Surrogate-model predictions

formula  space group  case  functional  result
rutile GeO2  -  V_O defect adjacent to Cl occupying one O site  ML-estimated HSE06  pair binding energy for a Fermi level at the valence band's top -0.3 eV
bixbyite Y2O3  -  nearest-neighbor pair of a Co interstitial and a Nb atom occupying an Y site  surrogate HSE06  fixed-charge binding energy for Nb_Y(+1) + Co_i(+1) → Nb_Y–Co_i(+2) 0.15 eV
anatase titanium(IV) oxide  -  defect pair of W on the Ti site and an interstitial vanadium atom  ML-predicted DFT-HSE06  binding energy (positive if they attract) (W_Ti(+1) + vanadium_i(+1) → W_Ti–vanadium_i(+2)) 0.16 eV
silicon  -  phosphorus in place of one silicon atom next to a cobalt atom at an interstitial site  ML-HSE06  neutral-state association energy 0.24 eV
α-Al2O3  -  C on Al's site next to interstitial Cl  estimated HSE06  stabilization energy of the pair in C_Al(+1) + Cl_i(0) → C_Al–Cl_i(+1) 2.07 eV
monoclinic HfO2  -  manganese interstitial beside tin in place of one hafnium atom  estimated HSE06  neutral complex dissociation energy 0.28 eV
Hf0.5Zr0.5O2 in hafnia's polar orthorhombic form, with Hf and Zr in alternate (001) planes  -  Na_Zr-Sb_Zr pair  ML-predicted HSE06  charge-conserving binding energy for Na_Zr(-3) + Sb_Zr(+1) → Na_Zr–Sb_Zr(-2) 0.67 eV
4H-SiC  P63mc  C on Si's site next to interstitial vanadium (V, which isn't a vacancy)  ML-predicted HSE06  binding energy (positive if they attract) (C_Si(0) + vanadium_i(+1) → C_Si–vanadium_i(+1)) 1.87 eV
wurtzite GaN  -  one Zn atom in place of a host Ga atom and one La atom in place of a host Ga atom on neighbouring sites  ML-predicted HSE06  Fermi-level-dependent binding energy at the conduction band's bottom 0.1 eV
wurtzite AlN  P63mc  manganese at an aluminum site paired with a nickel atom at an interstitial site  estimated HSE06  pair binding energy at total charge -1 0.52 eV
beta-Ga2O3  -  N at a site normally held by O adjacent to Nb at a site normally held by Ga  ML-predicted HSE06  energy lowering upon pairing, N_O(+1) + Nb_Ga(+2) → N_O–Nb_Ga(+3) -0.72 eV
monoclinic ZrO2  -  Y_Zr-Cu_i complex  estimated HSE06  binding energy in the neutral charge state 4.57 eV
orthorhombic Si2N2O  -  Fe at a site normally held by Si next to F at a site normally held by O  ML-HSE06  equilibrium binding energy at mid-gap 1.63 eV
InGaZnO4  P2/m  Zn_Ga substitutional defect as a nearest neighbour of Fe at a site normally held by Zn, an ordered alloy  ML-predicted HSE06  binding energy (positive if they attract) (Fe_Zn(+1) + Zn_Ga(0) → Fe_Zn–Zn_Ga(+1)) 0.35 eV
wurtzite ZnO  -  As on O's site next to Cl on O's site  estimated HSE06  binding energy with pair and constituents neutral 1.43 eV
diamond-cubic Ge  -  P atom occupying a Ge site beside Mn at a Ge site  ML-predicted HSE06  binding energy (positive if they attract) (Fermi level at the conduction band's bottom) 0.75 eV